Estimated by a model fitted to DFT

orthorhombic Hf3AlN (001)/cubic Si (111) stack by ML-estimated r2SCAN+rVV10 (remark: this method failed a lab check: work of separation) -> ideal work of separation 3 J m-2
rhombohedral Ti5Al2C3 (0001)/cubic LaCd (110) stack by ML-estimated r2SCAN+rVV10 -> ideal work of separation 2.6 J m-2
hexagonal TaS2 (0001)/tetragonal Co2B (101) stack by ML-estimated r2SCAN+rVV10 -> ideal work of separation 1.6 J m-2
P-3m1 Ta2C(01-11) on Pm-3m Ba3SnO(110) by ML-estimated r2SCAN+rVV10 -> ideal work of separation 1.4 J m-2